Surrogate-model predictions

- wurtzite GaN [P63mc], Cd substituting for Ga next to an extra, interstitial Co atom: estimated HSE06 (remark: shallow levels aren't counted) thermodynamic charge transition level (+1/0) from the valence band 1.91 eV
- monoclinic ZrO2, Li at an interstitial site paired with N substituting for O at nearest-neighbour distance: surrogate HSE06 binding energy (positive if they attract) (N_O(-1) + Li_i(+1) → N_O–Li_i(0)) 0.37 eV
- bulk 2H-WSe2, Ti_W substitutional defect directly beside Ta occupying one W site: ML-predicted HSE06 (remark: shallow levels aren't counted) -2/-3 transition level relative to the CBM (downward) 0.28 eV
- ceria (CeO2) [Fm-3m], Si_Ce substitutional defect directly beside B substituting for Ce: ML-HSE06 (remark: shallow levels aren't counted) transition level above valence band (+4/+3) 0.24 eV
- diamond cubic Si [Fd-3m], 1NN complex of the Lu_Si substitutional defect with the C interstitial: estimated HSE06 (remark: shallow levels aren't counted) transition level for +2/+1 relative to the VBM 0.02 eV
- SiC [F-43m], Mn on Si moving with a neighbouring V_Si in charge state +1, 3C: surrogate r2SCAN hopping barrier for long-range diffusion 5.21 eV
- monoclinic HfO2, Li on Hf's site next to Sr on Hf's site: ML-HSE06 association energy for Li_Hf(-1) + Sr_Hf(0) → Li_Hf–Sr_Hf(-1) 1.85 eV
- bixbyite In2O3 [Ia-3], Ga at an O site paired with interstitial Ni: ML-estimated HSE06 association energy for Ga_O(+1) + Ni_i(+2) → Ga_O–Ni_i(+3) 0.05 eV
- rhombohedral LaAlO3, Cd_La-Ga_La pair: ML-predicted HSE06 binding energy (positive if they attract) (Cd_La(+1) + Ga_La(+1) → Cd_La–Ga_La(+2)) 0.36 eV
- rutile TiO2, S on the O sublattice with substitutional Ta on the Ti site as its nearest neighbour: ML-HSE06 (remark: shallow levels aren't counted) transition level for +1/0 relative to the VBM 3.09 eV
- cubic BAs [F-43m], Ca_B-Y_B pair: ML-estimated HSE06 energy released by the reaction Ca_B(+1) + Y_B(0) → Ca_B–Y_B(+1) 0.53 eV
- wurtzite BeO, Y on Be's site next to a vacancy of Be: ML-estimated HSE06 (remark: shallow levels aren't counted) transition level below conduction band (+1/0) 8 eV
- zinc-blende GaAs, W on Ga's site next to interstitial Cr: ML-predicted HSE06 binding energy (positive if they attract) (W_Ga(+2) + Cr_i(+1) → W_Ga–Cr_i(+3)) -0.17 eV
- crystalline InGaZnO4, with Ga and Zn ordered in rows, nearest-neighbour pair of Na at a site normally held by In and Sc at a site normally held by In: estimated HSE06 (remark: shallow levels aren't counted) ε(0/-1) measured down from the conduction band edge 2.36 eV
- litharge-type SnO, Br on O's site next to Ga on Sn's site: estimated HSE06 complex binding energy for total charge 0 0.57 eV
- 2H-MoS2 [P63/mmc], Sc_Mo-Cl_i complex: ML-HSE06 binding energy (positive if they attract) (Sc_Mo(-1) + Cl_i(+1) → Sc_Mo–Cl_i(0)) 1.12 eV